Estimates, from a fitted model

# ML-estimated highest zone-centre phonon frequency [cm⁻¹]; ML-estimated volume per atom [Å³]; ML-estimated bulk modulus B [gigapascals]
barium technetium hydride BaTcH9 | 2000, 10.54, 23
Rb0.9K0.1AlN4H8 | 3400, 10.37, 25
titanium nickel phosphide TiNiP [F-43m] | 420, 12.53, 180
scandium arsenide Sc2As | 290, 20.0, 90
ErIn2Sb3 | 160, 28.7, 55
RbVOF4 | 1000, 15.77, 17
DyNO3 | 1200, 12.50, 80
strontium calcium europium oxide Sr0.15CaEu0.85O2 | 400, 15.63, 100
F [Cmce] | 1100, 15.27, 3.9
BaLi2As2O7 | 940, 13.36, 51
Al6Cu4SeO12 | 850, 11.80, 140
K2NaSc0.98As0.02F6 | 530, 15.16, 42
Ta5PdIrTe4Mo2 | 270, 20.8, 100
Gd0.91Eu0.09H3O3 | 3400, 9.01, 71
Ca5Se4Br2O12 | 800, 16.34, 47
cesium hafnium arsenide Cs5HfAs3 | 230, 39.9, 16
Li0.6Ge1.6Co0.4P2 | 440, 17.70, 67
Li8RuS6 | 460, 16.03, 42
Gd6Pt2Br4 | 180, 27.3, 48
thallium sulfide Tl2S3 | 390, 25.8, 24
Ba6S4O2 | 310, 28.4, 51
SrY2NiO5 | 770, 13.00, 140
rubidium cadmium bromide RbCd2Br5 | 210, 32.1, 15
gallium nickel oxide GaNiO3 | 650, 9.40, 210